Estimates for ideal, clean interfaces

orthorhombic Mo2C (111) with a trigonal Ti2O (10-10) overlayer | ML-estimated r2SCAN+rVV10 | work of separation: 5.03 J/m²
P4/mmm BaNb7O9(001) on Fm-3m Pt(100) | ML-estimated r2SCAN+rVV10 | work of separation: 2.26 J/m²
I41/amd YSi2(001) on Pbam Ru5Si3(100) | ML-estimated r2SCAN+rVV10 | work of separation: 4.52 J/m²
monoclinic AsS2 (100) with a hexagonal Ru (10-10) overlayer | ML-estimated r2SCAN+rVV10 (remark: this method failed a lab check: work of separation) | work of separation: 3.31 J/m²
ilmenite-type CaSnO3 (01-12) with a hexagonal Zr (10-11) overlayer | ML-estimated r2SCAN+rVV10 (remark: this method failed a lab check: work of separation) | work of separation: 3.14 J/m²
Nb (110) on a BaO-terminated BaZrO3 (001) substrate | ML-estimated r2SCAN+rVV10 (remark: this method failed a lab check: a work of adhesion's change between two substrates) | work of separation: 1.05 J/m²
antifluorite Na2O (111) with a cubic LaSb (100) overlayer | ML-estimated r2SCAN+rVV10 (remark: this method failed a lab check: work of separation) | work of separation: 0.58 J/m²
P63/mmc VP(10-10) on I4/mmm La2O2Te(103) | ML-estimated r2SCAN+rVV10 (remark: this method failed a lab check: work of separation) | work of separation: 0.68 J/m²